Task: estimate the ML-r2SCAN+rVV10 with HSE06 band edges result for monolayer BiOCl on CoSi2(110) (remark: this method failed a lab check).
Answer: Schottky barrier Φ$_{n}$ -0.02 eV

Task: estimate the ML-r2SCAN+rVV10 with HSE06 band edges result for a film of PbS(100) (Fm-3m) on NaTlO$_{2}$(10-14) (R-3m).
Answer: valence-band offset (PbS minus NaTlO$_{2}$) 2.08 eV

Q: What does ML-r2SCAN+rVV10 give for amorphous HfMgZnO$_{x}$ (Hf:Mg:Zn = 65:19:16) (remark: a learned potential made the glass)?
A: The density ρ is 8.18 g/cm3.

Q: What does ML-r2SCAN give for La2WO6 [C2/c]?
A: The electron band mass is 6.4 m_e.

Task: estimate the ML-r2SCAN with HSE06 band edges result for a chromium-for-gallium substitution in ordered Ga$_{0.875}$Al$_{0.125}$P [No. 216] (remark: further charges may be stable).
Answer: ε(+1/0) − E$_{v}$ 0.50 eV

Task: estimate the ML-r2SCAN result for the Nb$_{3}$Mo/amorphous HfO$_{2}$ interface, interfacial oxygen 2 nm⁻² (remark: a learned potential made the glass).
Answer: work of separation with slabs frozen at the interface geometry 3.19 J/m^2

Q: What does ML-r2SCAN+rVV10 give for amorphous Ga-Ge-O-N (cation ratio Ga:Ge = 90:10, N/(N+O) = 0.11) (remark: a learned potential made the glass)?
A: The Young's modulus of elasticity is 116 GPa.

Task: estimate the ML-r2SCAN+rVV10 result for KNa3Ga4F16 [C2/c].
Answer: B$_{0}$ 49.7 GPa

Task: estimate the ML-r2SCAN+rVV10 result for K$_{3}$InBr$_{6}$ (potassium indium bromide) [No. 14].
Answer: electron band mass 0.84 m_e

Task: estimate the ML-r2SCAN+rVV10 result for Ca$_{8}$Ga$_{3}$STe$_{4}$ [No. 166].
Answer: plasma energy ħω_p 1.84 eV

Q: What does ML-r2SCAN give for intermetallic Y$_{4}$ZrNi$_{5}$ [No. 8]?
A: The intrinsic resistivity at 300 K is 45.6 uOhm cm.

Q: What does ML-r2SCAN give for the (130) facet of intermetallic AuFe$_{3}$ [No. 63]?
A: The specific surface energy is 1.68 J/m^2.

Q: What does ML-r2SCAN+U and HSE06 give for ordered Zn$_{0.5}$Mg$_{0.5}$Cl$_{2}$ [No. 65]?
A: The low-frequency dielectric constant is 7.7.

Q: What does ML-r2SCAN with HSE06 band edges give for an YTe contact to Si(111) (remark: this method failed a lab check)?
A: The Schottky barrier Φ$_{n}$ is 0.41 eV.

Q: What does an ML model of a dielectric-dependent hybrid + SOC give for a LaLu$_{0.25}$Al$_{0.75}$O$_{3}$/Pb$_{0.5}$Ba$_{0.5}$TiO$_{3}$ heterostructure, coherently strained to (001)-oriented SrZr$_{0.5}$Hf$_{0.5}$O$_{3}$ (remark: this method failed a lab check)?
A: The valence-band offset (LaAl$_{0.75}$Lu$_{0.25}$O$_{3}$ minus Ba$_{0.5}$Pb$_{0.5}$TiO$_{3}$) is -0.48 eV.

Q: What does ML-PBEsol give for Co$_{4}$LaSb$_{4}$ScTi$_{2}$ [No. 5]?
A: The rigidity modulus is 61 GPa.

Task: estimate the ML-r2SCAN with HSE06's shift result for amorphous YZrO$_{x}$ (Y:Zr = 75:25) (remark: a learned potential made the glass; this method failed a lab check).
Answer: estimated Tauc band gap 5.27 eV

Task: estimate the ML-r2SCAN result for C$_{3}$Ru$_{3}$SiSn$_{3}$Y$_{8}$ [No. 160].
Answer: plasma energy ħω_p 2.33 eV

Task: estimate the ML-r2SCAN with hybrid band edges result for amorphous Sr$_{0.8}$Nb$_{0.2}$O$_{1.11}$N$_{0.12}$ on top of Si (remark: a learned potential made the glass; this method failed a lab check).
Answer: conduction-band offset (Sr$_{0.8}$Nb$_{0.2}$O$_{1.11}$N$_{0.12}$ minus Si) 0.97 eV

Task: estimate the ML-r2SCAN+rVV10 result for the HfTe$_{2}$(0001) (P-3m1)/SrGd$_{2}$O$_{4}$(001) (Pnma) interface (remark: this method failed a lab check).
Answer: work of separation per unit area 0.40 J/m^2

Q: What does ML-HSE06 + SOC give for Si0.03125Ge0.96875/Ge on Hg0.25Cd0.75S(001) (remark: this method failed a lab check)?
A: The conduction-band offset (Ge minus Si$_{0.03125}$Ge$_{0.96875}$) is 0.00 eV.

Task: estimate the ML-r2SCAN with HSE06 band edges result for a chlorine-for-oxygen substitution in Ga$_{4}$GeO$_{8}$ [No. 12] (in the growth that favours it most) (remark: further charges may be stable).
Answer: midgap formation energy 0.70 eV

Task: estimate the ML-r2SCAN+rVV10 with HSE06 band edges result for Y(0001)/BaO-terminated BaZrO$_{3}$(001) (cubic perovskite type).
Answer: Schottky barrier Φ$_{n}$ 0.34 eV

Task: estimate the ML-r2SCAN result for an Ag$_{3}$Sb contact to InGaP$_{2}$(001).
Answer: energy per unit interface area 0.55 J/m^2

Task: estimate the ML-r2SCAN+rVV10 with HSE06 band edges result for I4/mmm VNi3(101) on F-43m AlSb(100) (remark: this method failed a lab check).
Answer: Schottky barrier Φ$_{n}$ 1.07 eV

Task: estimate the ML-r2SCAN+rVV10 result for the (111) facet of magnesium scandium sulfide (MgSc$_{2}$S$_{4}$) [No. 227].
Answer: specific surface energy 0.98 J/m^2

Task: estimate the ML-r2SCAN result for intermetallic Zr$_{2}$TaRh$_{3}$ [No. 71].
Answer: E$_{form}$ -0.77 eV atom⁻¹

Q: What does ML-r2SCAN with HSE06 band edges give for a sulfur antisite on the mercury site in Be$_{2}$HfHg$_{6}$S$_{8}$Te$_{4}$ [No. 4] (in the growth that favours it most) (remark: further charges may be stable)?
A: The midgap formation energy is 1.51 eV.

Task: estimate the ML-r2SCAN+rVV10 result for the (001) facet of CCsPSe [No. 62] (from the bulk band edges).
Answer: IP 4.86 eV

Task: estimate the ML-r2SCAN+rVV10 result for amorphous B45Si36Ba19 oxide (remark: a learned potential made the glass).
Answer: formation energy -2.88 eV atom⁻¹

Q: What does ML-HSE06 + SOC give for a ZnSe/GaAs$_{0.3125}$P$_{0.4375}$Sb$_{0.25}$ heterostructure, coherently strained to (110)-oriented Ge (remark: this method failed a lab check)?
A: The valence-band offset (ZnSe minus GaAs$_{0.3125}$P$_{0.4375}$Sb$_{0.25}$) is -1.12 eV.

Q: What does ML-r2SCAN+U, with HSE06's ε∞ give for Al$_{2}$Cs$_{2}$Mo$_{6}$O$_{24}$Zr [No. 2]?
A: The low-frequency dielectric constant is 7.8.